According to ML-r²SCAN, Ti3Nb3Sn2 [C2/m, monoclinic] has a shear modulus of 49 GPa.